Approximate values from a learned model (not simulated directly).

Within ML-DD-RSH-CAM, a lithium-on-calcium substitution in Ca$_3$B$_2$O$_6$ (R$\bar{3}$c, #167) (remark: further charges may be stable) is found to have an E(0/-1) - E$_{VBM}$ of 2.29 eV.
Within an ML model of the study of a defect (r2SCAN, against HSE06's band edges), an aluminum-on-zinc substitution in GaZn$_2$CuTe$_4$ (I$\bar{4}$2m, #121) (remark: further charges may be stable) is found to have a defect formation energy at mid-gap under the most favorable growth conditions of 0.48 eV.
Within ML-r2SCAN+rVV10, amorphous 42Ta$_2$O$_5$-31La$_2$O$_3$-27B$_2$O$_3$ (mol%) (remark: a learned potential made the glass) is found to have a density ρ of 6.35 g/cm3.
Fm-3m KH(100) on P63/m LaBr3(10-10) was studied in ML-r2SCAN+rVV10 with HSE06 band edges, where its ΔE$_v$ (KH relative to LaBr$_3$) equals 2.93 eV.